Surrogate-model predictions

R-3m Sb2Te2Se(0001) on C2/m AlNbO4(001) by ML-estimated r²SCAN+rVV10 => ideal work of separation (W<sub>sep</sub>) 0.3 J/m^2
rhombohedral Sb<sub>2</sub>Te<sub>2</sub>Se(0001) with a monoclinic cobalt monogermanide (100) overlayer by ML-estimated r²SCAN+rVV10 (remark: this method failed a lab check: work of separation) => ideal work of separation (W<sub>sep</sub>) 0.9 J/m^2
orthorhombic barium metasilicate (001) with a hexagonal NbAu<sub>2</sub>(10-10) overlayer by ML-estimated r²SCAN+rVV10 (remark: this method failed a lab check: work of separation) => ideal work of separation (W<sub>sep</sub>) 2 J/m^2
cubic potassium chloride (100) with a tetragonal tungsten disilicide (001) overlayer by ML-estimated r²SCAN+rVV10 (remark: this method failed a lab check: work of separation) => ideal work of separation (W<sub>sep</sub>) 0.3 J/m^2
fcc platinum(100) with a tetragonal zirconium silicon selenide (001) overlayer by ML-estimated r²SCAN+rVV10 => ideal work of separation (W<sub>sep</sub>) 1.6 J/m^2
orthorhombic bismuth oxysulfide (110) with a rhombohedral Bi<sub>3</sub>Se<sub>4</sub>(0001) overlayer by ML-estimated r²SCAN+rVV10 (remark: this method failed a lab check: work of separation) => ideal work of separation (W<sub>sep</sub>) 0.2 J/m^2
orthorhombic Ru<sub>5</sub>Si<sub>3</sub>(010) with a tetragonal molybdenum disilicide (110) overlayer by ML-estimated r²SCAN+rVV10 => ideal work of separation (W<sub>sep</sub>) 4.2 J/m^2
P4/nmm CuMnAs(100) on I-42d CuGaS2(101) by ML-estimated r²SCAN+rVV10 (remark: this method failed a lab check: work of separation) => ideal work of separation (W<sub>sep</sub>) 1.1 J/m^2
cubic iron(111) with an orthorhombic yttrium monosilicide (111) overlayer by ML-estimated r²SCAN+rVV10 => ideal work of separation (W<sub>sep</sub>) 3.1 J/m^2
cubic AuZn(110) with an orthorhombic V<sub>6</sub>Si<sub>5</sub>(110) overlayer by ML-estimated r²SCAN+rVV10 => ideal work of separation (W<sub>sep</sub>) 2.7 J/m^2
orthorhombic calcium zirconate (100) with a trigonal silicon nitride (10-10) overlayer by ML-estimated r²SCAN+rVV10 => ideal work of separation (W<sub>sep</sub>) 3.7 J/m^2
I4/mmm NbPd3(101) on I4/mcm SrS2(112) by ML-estimated r²SCAN+rVV10 (remark: this method failed a lab check: work of separation) => ideal work of separation (W<sub>sep</sub>) 2.7 J/m^2
Pm-3m LaZn(110) on Pm-3n Nb3Au(110) by ML-estimated r²SCAN+rVV10 => ideal work of separation (W<sub>sep</sub>) 3.1 J/m^2
hexagonal vanadium phosphide (10-10) with a cubic BaMoO<sub>3</sub>(100) overlayer by ML-estimated r²SCAN+rVV10 => ideal work of separation (W<sub>sep</sub>) 1.2 J/m^2
Fd-3m LaRu2(111) on Fm-3m Al(110) by ML-estimated r²SCAN+rVV10 => ideal work of separation (W<sub>sep</sub>) 3.1 J/m^2
tetragonal krypton difluoride (101) with an orthorhombic dimolybdenum carbide (010) overlayer by ML-estimated r²SCAN+rVV10 (remark: this method failed a lab check: work of separation) => ideal work of separation (W<sub>sep</sub>) 5.2 J/m^2
orthorhombic chromium monoboride (021) with a tetragonal copper dialuminide (110) overlayer by ML-estimated r²SCAN+rVV10 => ideal work of separation (W<sub>sep</sub>) 4.6 J/m^2
Fm-3m ZrB12(111) on Pm-3m TbHg(111) by ML-estimated r²SCAN+rVV10 => ideal work of separation (W<sub>sep</sub>) 4 J/m^2
tetragonal strontium hydride bromide (001) with a body-centered tetragonal indium(001) overlayer by ML-estimated r²SCAN+rVV10 (remark: this method failed a lab check: work of separation) => ideal work of separation (W<sub>sep</sub>) 0.2 J/m^2
tetragonal Hf<sub>2</sub>Ge(112) with a hexagonal nickel antimonide (0001) overlayer by ML-estimated r²SCAN+rVV10 => ideal work of separation (W<sub>sep</sub>) 3.8 J/m^2
WC-type molybdenum phosphide (10-10) with an orthorhombic Nb<sub>2</sub>B<sub>3</sub>(010) overlayer by ML-estimated r²SCAN+rVV10 => ideal work of separation (W<sub>sep</sub>) 5 J/m^2
tetragonal barium peroxide (001) with an orthorhombic palladium disulfide (001) overlayer by ML-estimated r²SCAN+rVV10 => ideal work of separation (W<sub>sep</sub>) 0.5 J/m^2
tetragonal dysprosium oxytelluride (101) with a hexagonal zirconium(0001) overlayer by ML-estimated r²SCAN+rVV10 (remark: this method failed a lab check: work of separation) => ideal work of separation (W<sub>sep</sub>) 2.1 J/m^2
zinc(0001)/Ta-ended ditantalum nitride (10−11) interface by ML-estimated r²SCAN+rVV10 (remark: this method has passed no lab check, and failed one on pairs that react) => separation work 3.4 J/m^2